ML-HSE gives monoclinic Zr2O3S [P21] a predicted band gap of 3.7 eV. ML-HSE predicts that cubic TaCo4Ir [F-43m] has a predicted band gap of 0.0 eV. ML-HSE gives orthorhombic KSrTaReO6 [Cmmm] a predicted band gap of 1.5 eV. ML-HSE predicts that trigonal Sr3YIn2O9 [P-3m1] has a predicted band gap of 0.0 eV. ML-HSE predicts that monoclinic Pb2NpTeO8 [P21/c] has a predicted band gap of 3.2 eV. ML-HSE predicts that trigonal Ra2OClF [P3m1] has a predicted band gap of 3.9 eV. ML-HSE predicts that monoclinic Ca2TiCdSeN4 [Cm] has a predicted band gap of 1.9 eV. ML-HSE gives monoclinic CuCo2 [C2/m] a predicted band gap of 0.0 eV. ML-HSE predicts that monoclinic LiAgSe2 [P21/c] has a predicted band gap of 1.1 eV. ML-HSE gives trigonal barium metatantalate (BaTa2O6) [P-31m] a predicted band gap of 6.0 eV. ML-evGW0 predicts that tetragonal ZnMg4Se5 [I-4] has a predicted band gap of 4.4 eV. ML-HSE gives orthorhombic MgCoYO4 [Imma] a predicted band gap of 3.4 eV. ML-HSE predicts that tetragonal SrLaTi2O6 [I-42m] has a predicted band gap of 0.0 eV. ML-HSE predicts that monoclinic Cs2TeSe2S2 [C2/m] has a predicted band gap of 1.9 eV. ML-HSE predicts that trigonal Sc5Cr3Fe3Sb3As4 [P3] has a predicted band gap of 0.0 eV. ML-HSE gives orthorhombic Y3NO8 [Cmcm] a predicted band gap of 3.2 eV. ML-HSE gives Sc6U2Tl4S15 [P21/m] a predicted band gap of 1.8 eV. ML-HSE gives ZnAsP [P1] a predicted band gap of 1.1 eV. ML-HSE gives monoclinic CsAgI2 [C2/c] a predicted band gap of 3.7 eV. ML-G0W0 with spin-orbit coupling predicts that orthorhombic Cs7O2I3 [Cmmm] has a predicted band gap of 2.7 eV. ML-HSE gives triclinic C15H10BF2PO [P-1] a predicted band gap of 3.6 eV. ML-HSE predicts that orthorhombic cesium hydrosulfide (CsSH) [Pnna] has a predicted band gap of 4.5 eV. ML-HSE gives hexagonal Co2RhSi [P-6m2] a predicted band gap of 0.0 eV. ML-HSE gives triclinic SrLa5MnW2O13Cl5 [P-1] a predicted band gap of 3.4 eV. ML-HSE predicts that orthorhombic Na2Zn3SiAs4 [C222] has a predicted band gap of 0.8 eV. ML-HSE predicts that monoclinic CsYSiSe4 [P21] has a predicted band gap of 3.2 eV. ML-DD-r2SCANH with spin-orbit coupling gives orthorhombic MnNiSe2S10 [I222] a predicted band gap of 1.9 eV. ML-HSE predicts that orthorhombic Ti3In3Se5S4 [Cmm2] has a predicted band gap of 1.2 eV. ML-HSE gives trigonal GeMgWF6 [P-31c] a predicted band gap of 3.1 eV. ML-HSE predicts that orthorhombic RbGdHf3ZrSiN8 [Fdd2] has a predicted band gap of 2.4 eV. ML-G0W0 with spin-orbit coupling gives Ca4GeTe2 [I-42d] a predicted band gap of 1.8 eV. ML-DD-RSH-CAM with spin-orbit coupling gives As4SeS2 [Pnma] a predicted band gap of 2.8 eV.